Surrogate-model predictions for known or invented materials (not simulated directly).

With ML-r²SCAN+rVV10 shifted to the HSE06 gap, we obtain for Ba<sub>2</sub>TbBiSe<sub>5</sub> (space group Cmc2<sub>1</sub>, No. 36) a threshold energy for direct absorption of 1 per micrometer of 2.3 eV.

With ML-DFT-r2SCAN, we obtain for ScGa2AlO6 (space group C2/c) (at 300 K) a median free path ℓ of the phonons that carry heat of 94 nm.

Calculations on Ba<sub>2</sub>Ni<sub>7</sub> (space group R-3m, No. 166) with ML-DFT-r2SCAN yield a bulk modulus of elasticity of 77 GPa.

With ML-DFT-r2SCAN, we obtain for Tl14Cr5Sn2Sb (space group C2) a reflectivity for light of wavelength 633 nm of 66 %.

With ML-r²SCAN with HSE06 band edges, we obtain for N on O's site in Sc2Zr2O7 (space group C2/m) (in the growth that favours it most) (remark: further charges may be stable) a formation energy in the +2 charge state with the Fermi level at the valence band maximum of -1.0 eV.

Calculations on Ba<sub>3</sub>CaPa<sub>2</sub>O<sub>9</sub> (space group P-3m1, No. 164) with ML-DFT-r2SCAN yield a transverse speed of sound of 2.9 km/s.

Calculations on Rb<sub>2</sub>Sn<sub>2</sub>S<sub>5</sub> (space group C2, No. 5) with ML-r²SCAN + SOC yield an E<sub>g</sub> (r2SCAN+SOC) of 2.2 eV.

With ML-DFT-r2SCAN, we obtain for GaNiRh (space group Imm2, No. 44) a LSPR quality factor −ε′/ε″ (λ = 633 nm) of 0.3.

With ML-DFT-r2SCAN, we obtain for Mn<sub>4</sub>Au<sub>3</sub>Pt (space group P4/mmm, No. 123) an absolute value of the spin polarization at E<sub>F</sub> of 0 %.

With ML-DFT-r2SCAN, we obtain for CeZrAl<sub>6</sub> (space group P2/m, No. 10) an elastic stiffness C44 of 74 GPa.

With ML-DFT-r2SCAN, we obtain for LaMgZn11 (space group C2/m) a ρ<sub>0</sub> × λ of 17 ×10⁻¹⁶ Ω m².

Calculations on Ca<sub>2</sub>Y<sub>2</sub>MgScAu<sub>4</sub> (space group P4/mbm, No. 127) with ML-DFT-r2SCAN yield an ε<sub>2</sub>^inter(5 eV) of 6.3.